Surrogate-model predictions

Compound & System & Theory & Remark & Transition level below conduction band (0/-1) [eV] \\
\hline
silicon & 1NN complex of interstitial C with the P-on-Si substitution & surrogate HSE06 & shallow levels aren't counted & 0.25 \\